Machine-learning estimates, not calculations

Within ML-predicted HSE06, Cd on Si's site next to Hf on Si's site in alpha-quartz SiO2 (space group P3221) is found to have a pairing energy (Cd_Si⁻¹ + Hf_Si⁰ → (Cd_Si-Hf_Si)⁻¹, positive = bound) of 0.34 eV.
Cu on Ga's site next to P on As's site in zinc-blende GaAs (space group F-43m) was studied in ML-HSE06, where its pairing energy (Cu_Ga⁻² + P_As⁰ → (Cu_Ga-P_As)⁻², positive = bound) equals 0.06 eV.
A pair made of a Si-on-B substitution and a K interstitial in h-BN was studied in ML-HSE06, where its pairing energy (Si_B⁻¹ + K_i⁺¹ → (Si_B-K_i)⁰, positive = bound) equals 2.03 eV.
A pair made of a Ti-on-Hf substitution and a vanadium interstitial in baddeleyite-type HfO2 was studied in ML-estimated HSE06 (remark: shallow levels aren't counted), where its (-1/-2) thermodynamic transition level above the valence band edge equals 5.16 eV.
Cl on P's site next to Ta on In's site in zinc-blende InP (space group F-43m) was studied in surrogate HSE06 (remark: shallow levels aren't counted), where its (+3/+2) thermodynamic transition level above the valence band edge equals 0.09 eV.
Within estimated HSE06, a pair made of a Cu-on-Zr substitution and a Ge-on-Hf substitution in HfZrO4 (space group Pc, No. 7) (alloy with ordered site occupancy) (remark: shallow levels aren't counted) is found to have a (-1/-2) thermodynamic transition level above the valence band edge of 1.87 eV.
A pair made of an As-on-O substitution and a C-on-O substitution in theta-Al2O3 (space group C2/m, No. 12) was studied in surrogate HSE06 (remark: shallow levels aren't counted), where its (+4/+3) thermodynamic transition level above the valence band edge equals 0.7 eV.
A pair made of substitutional Pt and a Co interstitial in diamond cubic Si (space group Fd-3m, No. 227) was studied in ML-estimated HSE06 (remark: shallow levels aren't counted), where its (+1/0) thermodynamic transition level above the valence band edge equals 0.48 eV.
Hf on Si's site next to Zr on Si's site in beta-Si3N4 (space group P63/m) was studied in ML-predicted HSE06, where its pairing energy (Fermi level in the middle of the gap, positive = bound) equals 0.03 eV.
A pair made of a Mg-on-Si substitution and a Si-on-C antisite defect in 4H-SiC (space group P63mc, No. 186) was studied in ML-HSE06, where its pairing energy (Fermi level at the conduction band minimum, positive = bound) equals -0.3 eV.
Ga on Al's site next to Mn on Al's site in wurtzite AlN (space group P63mc) was studied in ML-predicted HSE06 (remark: shallow levels aren't counted), where its (+1/0) thermodynamic transition level below the conduction band edge equals 4.27 eV.
Within surrogate HSE06, a pair made of a Fe-on-Ce substitution and a Mn-on-Ce substitution in cubic CeO2 (remark: shallow levels aren't counted) is found to have a (+3/+2) thermodynamic transition level above the valence band edge of 0.69 eV.
Within ML-HSE06, a pair made of a F-on-N substitution and a vacant N site in hexagonal GaN is found to have a pairing energy (F_N⁰ + Vac_N⁰ → (F_N-Vac_N)⁰, positive = bound) of 0.84 eV.
Within estimated HSE06, a pair made of a Cu-on-Sn substitution and a La-on-Sn substitution in rutile SnO2 (remark: shallow levels aren't counted) is found to have a (+1/0) thermodynamic transition level above the valence band edge of 0.39 eV.
A pair made of a Cd-on-In substitution and a F interstitial in bixbyite In2O3 (space group Ia-3, No. 206) was studied in surrogate HSE06 (remark: shallow levels aren't counted), where its (0/-1) thermodynamic transition level above the valence band edge equals 0.93 eV.
Cl on O's site next to a vacancy of La in hexagonal La2O3 (space group P-3m1) was studied in ML-HSE06, where its pairing energy (Cl_O⁺² + Vac_La⁰ → (Cl_O-Vac_La)⁺², positive = bound) equals 2.54 eV.
Within ML-predicted HSE06, vacancy-assisted diffusion of substitutional Te on O sites in zircon-type HfSiO4 (space group I41/amd, No. 141) (neutral charge state) is found to have a migration barrier of 4.33 eV.
Within surrogate r2SCAN, vacancy-assisted diffusion of substitutional Au on Si sites in C54 TiSi2 (space group Fddd, No. 70) is found to have a migration barrier of 1.27 eV.
Within ML-estimated r2SCAN, interstitial Sn diffusion in garnet Y3Al5O12 (space group Ia-3d, No. 230) (4+ charge state) is found to have a migration barrier of 1.6 eV.
A pair made of substitutional Sn and a Fe interstitial in C (space group Fd-3m, No. 227) was studied in ML-HSE06, where its pairing energy (Fermi level at the valence band maximum, positive = bound) equals 0.79 eV.
Vacancy-assisted diffusion of substitutional Sc on Rh sites in fcc Rh (space group Fm-3m, No. 225) was studied in estimated r2SCAN, where its migration barrier equals 1.9 eV.
Within ML-predicted HSE06, a pair made of a B-on-Ga substitution and a Zn-on-Ga substitution in beta-Ga2O3 (remark: shallow levels aren't counted) is found to have a (+1/0) thermodynamic transition level above the valence band edge of 0.77 eV.
A pair made of a Cr interstitial and a N interstitial in Ge-I was studied in ML-estimated HSE06, where its pairing energy (neutral pair from neutral constituents, positive = bound) equals 1.72 eV.
A pair made of a Cd-on-Ga substitution and a Nb-on-Ga substitution in InGaZnO4 (space group P2/m, No. 10) (alloy with ordered site occupancy) was studied in ML-predicted HSE06, where its pairing energy (Cd_Ga⁻¹ + Nb_Ga⁺² → (Cd_Ga-Nb_Ga)⁺¹, positive = bound) equals 0.9 eV.